# Approximate values from a learned model for possibly hypothetical materials (not simulated directly)

Calculations on PbZr0.75Sn0.25O3/AgTaO3 on PbSnO3(001) with an ML model of a dielectric-dependent hybrid + spin-orbit coupling (remark: this method failed a lab check) yield a valence band offset Ev(PbZr0.75Sn0.25O3) − Ev(AgTaO3) of 0.16 eV.

With an ML model of a dielectric-dependent hybrid + spin-orbit coupling, we obtain for AgTa0.75Nb0.25O3/BiGaO3, strained to BaTi0.75Ge0.25O3 (001) (remark: this method failed a lab check) a valence band offset Ev(AgTa0.75Nb0.25O3) − Ev(BiGaO3) of -0.27 eV.

Calculations on β-Al0.75In0.5Ga0.75O3/β-Al0.75Ga1.25O3, strained to β-Y0.25Ga1.75O3 (010) with an ML model of a dielectric-dependent hybrid + spin-orbit coupling (remark: this method failed a lab check) yield a valence band offset Ev(β-Al0.75In0.5Ga0.75O3) − Ev(β-Al0.75Ga1.25O3) of 0.02 eV.

Calculations on Ca0.5Pb0.5TiO3/NaTa0.25Sb0.75O3 on SrTiO3(001) with an ML model of a dielectric-dependent hybrid + spin-orbit coupling (remark: this method failed a lab check) yield a valence band offset Ev(Ca0.5Pb0.5TiO3) − Ev(NaTa0.25Sb0.75O3) of 2.04 eV.